Surrogate-model predictions

Compound, Symmetry, Case, Method, Binding energy associated with In_Hf(-1) + Na_Hf(-1) → In_Hf–Na_Hf(-2) [eV]
monoclinic HfO2, P21/c, In atom occupying a Hf site paired with Na substituting for Hf, ML-HSE06, 0.29